Estimated by a model fitted to DFT

At the estimated HSE06 level, a Cd substitutional on Hf adjacent to a Zr substitutional on Hf in m-hafnium oxide (remark: shallow levels aren't counted) shows a (0/−) acceptor level above the valence band of 1.1 eV.